Estimates, from a fitted model

Columns: ML-estimated highest phonon frequency [cm⁻¹]; ML-estimated average atomic volume [Å³]; ML-estimated Young's modulus [GPa]
Ho₂Tb₂H₃: 839 19.03 80
MnNbO₃: 703 11.47 174
MgRh4Co3: 279 13.31 231
Sr₁₂Mg₁₇O₂₉: 536 12.65 190
Nb₀.₀₁CrSb₀.₉₉O₄: 819 10.68 280
Ba₂TlAsF₆: 542 19.87 40.8
K₃Yb₂Ag₁₁Ir₆O₂₂: 700 14.26 75
RbCeF₄: 390 17.15 64
Nd₆InSe₃BrO₇: 536 19.12 114
CaTiSeO₆ (P312): 779 12.02 150
Mn3Ag3C: 531 14.75 118
Rb2Y2Ti3O10: 843 13.25 162
Sr3InYO6: 623 15.43 140
Mn₀.₄Fe₀.₆CO₃ (R3̄c): 1438 10.09 110
Ce₂Mn₀.₉Zn₀.₁SrO₆: 656 13.34 163
Fe₁.₀₉₁Al₁.₂₀₈Ga₀.₇O₄: 778 9.94 217
ZnPr₂O₄: 582 14.34 152
Al4Co3Si6: 454 13.69 211
CaIr0.81Rh0.19O3: 682 11.43 167
titanium monofluoride: 373 12.57 110
LaLuS₃: 331 23.5 87
NdH₂BrO₂: 2335 13.65 70
(OH4)2FeBr6: 2248 16.79 18.8
Ba6Li2Er5Nb3O22: 777 14.54 157
Ba₂KIO₆: 722 16.11 91
SrBe₂P₂: 561 17.25 129
sodium tetrathiotantalate: 423 22.9 27.3
Gd₀.₇Tb₀.₃S₁.₀₁O₀.₀₁₅: 298 21.4 116
LiNi₂Au: 356 12.66 120
Ba₂SrGe₂O₇: 827 16.77 92
ZnGdNi₄O₇: 651 10.59 168
Ca2Mg2CdGe4O13: 874 12.24 130